Machine-learning estimates, not calculations

crystal & symmetry & system & method & remark & result \\
\hline
4H-SiC & - & Ga on C's site next to Pt on Si's site & estimated HSE06 & shallow levels aren't counted & 0/-1 level below the conduction band minimum 1.72 eV \\
alpha-Al2O3 & R-3c & complex of substitutional germanium on the aluminum sublattice and selenium replacing an oxygen atom & surrogate HSE06 & shallow levels aren't counted & -1/-2 level below the conduction band minimum 0.55 eV \\